Surrogate-model predictions for possibly hypothetical materials (not simulated directly):

We ran ML-DD-RSH-CAM on a nitrogen vacancy (V<sub>N</sub>) in magnesium gallium nitride (Mg<sub>3</sub>GaN<sub>3</sub>) (P6<sub>3</sub>/m) (remark: further charges may be stable) and found that its (+1/0) defect level above the top of the valence band is 2.7 eV.

We ran ML-r2SCAN with HSE06 band edges on interstitial S in Mg2ZnCd2HgS6 (P-1) (remark: further charges may be stable) and found that its (+1/0) defect level above the top of the valence band is 0.7 eV.

When substitutional magnesium on the cadmium site (Mg<sub>Cd</sub>) in Cu<sub>2</sub>CdSnTe<sub>3</sub>S (Cm) is calculated with ML-DD-RSH-CAM (remark: further charges may be stable), the (+1/0) defect level above the top of the valence band is 0.0 eV.

We ran ML-r2SCAN with HSE06 band edges on substitutional lanthanum on the calcium site (La<sub>Ca</sub>) in calcium zinc oxide (CaZn<sub>3</sub>O<sub>4</sub>) (Cm) (remark: further charges may be stable) and found that its (+1/0) defect level above the top of the valence band is 3.0 eV.

When an arsenic-on-gallium antisite (As<sub>Ga</sub>) in calcium gallium arsenide (Ca<sub>6</sub>GaAs<sub>5</sub>) (P6<sub>3</sub>/mcm) is calculated with ML-r2SCAN with HSE06 band edges (remark: further charges may be stable), the (+1/0) defect level above the top of the valence band is 0.4 eV.

We ran ML-r2SCAN+rVV10 with HSE06 band edges on interstitial Ga in SbGaO3 (P21/c) (remark: further charges may be stable) and found that its (+1/0) defect level above the top of the valence band is 3.0 eV.

When Cl on Te's site in Al2Te3 (Immm) is calculated with ML-r2SCAN with HSE06 band edges (remark: further charges may be stable), the (+1/0) defect level above the top of the valence band is 0.9 eV.

When substitutional fluorine on the selenium site (F<sub>Se</sub>) in Cd<sub>8</sub>Hg<sub>2</sub>Te<sub>5</sub>Se<sub>5</sub> (P2<sub>1</sub>/m) is calculated with ML-r2SCAN+rVV10 with HSE06 band edges (remark: further charges may be stable), the (+1/0) defect level above the top of the valence band is 0.9 eV.

When an oxygen vacancy (V<sub>O</sub>) in La<sub>3</sub>PO<sub>3</sub> (C2/m) is calculated with ML-DD-RSH-CAM (remark: further charges may be stable), the (+1/0) defect level above the top of the valence band is 1.3 eV.

When La(Hf) in NaSc6Hf2N9 (R3m) is calculated with ML-r2SCAN with HSE06 band edges (remark: further charges may be stable), the (+1/0) defect level above the top of the valence band is 0.0 eV.

We ran ML-r2SCAN with HSE06 band edges on a nitrogen interstitial (N<sub>i</sub>) in C<sub>7</sub>H<sub>8</sub>N<sub>2</sub> (I-4) (remark: further charges may be stable) and found that its (+1/0) defect level above the top of the valence band is 1.0 eV.

We ran ML-r2SCAN+rVV10 with HSE06 band edges on substitutional magnesium on the copper site (Mg<sub>Cu</sub>) in copper gallium aluminum telluride (Cu<sub>2</sub>GaAlTe<sub>4</sub>) (I-4) (remark: further charges may be stable) and found that its (+1/0) defect level above the top of the valence band is 1.5 eV.

When substitutional antimony on the tellurium site (Sb<sub>Te</sub>) in ZrGeTe<sub>4</sub> (Cmc2<sub>1</sub>) is calculated with ML-r2SCAN+rVV10 with HSE06 band edges (remark: further charges may be stable), the (+1/0) defect level above the top of the valence band is 0.0 eV.

We ran ML-HSE06 on substitutional zirconium on the bismuth site (Zr<sub>Bi</sub>) in lanthanum bismuth telluride (LaBiTe<sub>3</sub>) (Cmcm) (remark: further charges may be stable) and found that its (+1/0) defect level above the top of the valence band is 0.9 eV.

When substitutional nickel on the lithium site (Ni<sub>Li</sub>) in cation-ordered rock-salt Li<sub>3</sub>NbO<sub>4</sub> is calculated with ML-HSE06 (remark: further charges may be stable), the (+1/0) defect level above the top of the valence band is 4.1 eV.

When a tellurium-on-copper antisite (Te<sub>Cu</sub>) in copper magnesium telluride (Cu<sub>2</sub>MgTe<sub>2</sub>) (P-3m1) is calculated with ML-HSE06 (remark: further charges may be stable), the (+1/0) defect level above the top of the valence band is 0.4 eV.

We ran ML-r2SCAN with HSE06 band edges on substitutional aluminum on the sodium site (Al<sub>Na</sub>) in sodium cadmium fluoride (Na<sub>6</sub>CdF<sub>8</sub>) (Fm-3m) (remark: further charges may be stable) and found that its (+1/0) defect level above the top of the valence band is 5.4 eV.

We ran ML-DD-RSH-CAM on substitutional lanthanum on the calcium site (La<sub>Ca</sub>) in strontium calcium sulfide (SrCa<sub>3</sub>S<sub>4</sub>) (P4/mmm) (remark: further charges may be stable) and found that its (+1/0) defect level above the top of the valence band is 4.0 eV.

We ran ML-r2SCAN with HSE06 band edges on substitutional zirconium on the actinium site (Zr<sub>Ac</sub>) in Na<sub>3</sub>AcBi<sub>2</sub>Se<sub>4</sub>S<sub>2</sub> (C2/m) (remark: further charges may be stable) and found that its (+1/0) defect level above the top of the valence band is 1.8 eV.

When substitutional europium on the calcium site (Eu<sub>Ca</sub>) in calcium lanthanum silver telluride (CaLaAgTe<sub>3</sub>) (P2<sub>1</sub>/m) is calculated with ML-DD-RSH-CAM (remark: further charges may be stable), the (+1/0) defect level above the top of the valence band is 0.2 eV.

We ran ML-r2SCAN with HSE06 band edges on interstitial H in BaSiH6 (R-3m) (remark: further charges may be stable) and found that its (+1/0) defect level above the top of the valence band is 2.4 eV.

When substitutional barium on the silver site (Ba<sub>Ag</sub>) in calcium silver bismuth sulfide (Ca<sub>2</sub>AgBiS<sub>4</sub>) (Fmm2) is calculated with ML-HSE06 (remark: further charges may be stable), the (+1/0) defect level above the top of the valence band is 1.3 eV.

We ran ML-HSE06 on a boron-on-sulfur antisite (B<sub>S</sub>) in CuMg<sub>12</sub>BS<sub>14</sub> (P1) (remark: further charges may be stable) and found that its (+1/0) defect level above the top of the valence band is 1.1 eV.

We ran ML-HSE06 on a germanium vacancy (V<sub>Ge</sub>) in GeSbSe (Pnna) (remark: further charges may be stable) and found that its (+1/0) defect level above the top of the valence band is 0.5 eV.